{"formula": "(10-17) CoMg6 surface", "sg": "R-3m", "xc": "an ML model of the study of adsorption in HSE06 (starting from r²SCAN's structures)", "HSE06 adsorption energy of H [eV]": -0.5}
{"formula": "monolayer WSSe (S side down) on Ru(0001)", "xc": "ML-r²SCAN+rVV10", "W_ad (unrelaxed) [J/m^2]": 1.5}